- largely disordered TiZn on amorphous ZrO2: ML-r2SCAN meta-GGA (remark: a learned potential made the glass) unrelaxed work of separation 3.64 J/m²
- largely disordered La3Cr/ZrO2 interface: ML-r2SCAN meta-GGA (remark: a learned potential made the glass) unrelaxed work of separation 4.21 J/m²
- crystalline CrTi/ZrO2 interface: ML-r2SCAN meta-GGA (remark: a learned potential made the glass) unrelaxed work of separation 4.48 J/m²
- crystalline HfTiN2/ZrO2 interface: ML-r2SCAN meta-GGA (remark: a learned potential made the glass) unrelaxed work of separation 2.58 J/m²
- Sb3Pt/Al2O3 interface: ML-r2SCAN meta-GGA (remark: a learned potential made the glass) unrelaxed work of separation 0.20 J/m²
- crystalline TaZrC2 on amorphous HfO2 with 7 O/nm² between them: ML-r2SCAN meta-GGA (remark: a learned potential made the glass) unrelaxed work of separation 2.42 J/m²
- Ba3Ni on amorphous SiO2: ML-r2SCAN meta-GGA (remark: a learned potential made the glass) unrelaxed work of separation 2.54 J/m²
- Pd3Cr/ZrO2 interface: ML-r2SCAN meta-GGA (remark: a learned potential made the glass) unrelaxed work of separation 1.65 J/m²
- crystalline Ta3ScN4/HfSiO4 interface: ML-r2SCAN meta-GGA (remark: a learned potential made the glass) unrelaxed work of separation 0.92 J/m²
- largely disordered RuY/ZrO2 interface: ML-r2SCAN meta-GGA (remark: a learned potential made the glass) unrelaxed work of separation 4.61 J/m²
- crystalline MoOs/Al2O3 interface, with 4.5 O/nm² at the interface: ML-r2SCAN meta-GGA (remark: a learned potential made the glass) unrelaxed work of separation 2.01 J/m²
- crystalline TiAlN2/ZrO2 interface, with 4.5 O/nm² at the interface: ML-r2SCAN meta-GGA (remark: a learned potential made the glass) unrelaxed work of separation 5.52 J/m²